Estimates for ideal, clean interfaces

TiRu(110)/Ni<sub>3</sub>N(0001) stack / estimated r²SCAN+rVV10 / work of separation (WoS): 4.8 J/m²
P-6m2 MoC(10-10) on Pm-3m BaMoO3(100) / estimated r²SCAN+rVV10 / work of separation (WoS): 3.3 J/m²
Ti<sub>2</sub>AlN(0001)/Ni(111) stack / estimated r²SCAN+rVV10 / work of separation (WoS): 5.7 J/m²
TaB(010)/hexagonal YSi<sub>2</sub>(10-10) stack / estimated r²SCAN+rVV10 / work of separation (WoS): 4.2 J/m²
VIr<sub>3</sub>(100)/ThN(100) stack / estimated r²SCAN+rVV10 / work of separation (WoS): 3.8 J/m²
Fe(110)/Cr<sub>3</sub>C<sub>2</sub>(101) stack / estimated r²SCAN+rVV10 / work of separation (WoS): 5.1 J/m²
HoTl(100)/Co<sub>2</sub>FeAl(100) stack / estimated r²SCAN+rVV10 / work of separation (WoS): 3.8 J/m²
Im-3m Fe(110) on I4/mmm WSi2(001) / estimated r²SCAN+rVV10 / work of separation (WoS): 4.5 J/m²